Estimated by a model fitted to DFT

{"formula": "β-Ga2O3", "sg": "C2/m", "case": "C_i-Co_i complex", "xc": "estimated HSE06", "remark": "shallow levels aren't counted", "transition level above valence band (+2/+1) [eV]": 2.73}
{"formula": "ZrSiO4", "sg": "I41/amd", "case": "As substituting for O next to a vacancy on the Zr site", "xc": "estimated HSE06", "remark": "shallow levels aren't counted", "ε(-1/-3) referenced to the valence band edge [eV]": 3.26}
{"formula": "zinc-blende GaAs", "case": "one Mo atom in place of a host Ga atom paired with In at a site normally held by Ga at nearest-neighbour distance", "xc": "surrogate HSE06", "remark": "shallow levels aren't counted", "(0/-1) level measured from the valence band maximum [eV]": 1.2}
{"formula": "alpha-quartz SiO2", "case": "nearest-neighbor pair of interstitial H and Cu in place of one Si atom", "xc": "ML-estimated HSE06", "remark": "shallow levels aren't counted", "thermodynamic charge transition level (+1/0) from the valence band [eV]": 0.54}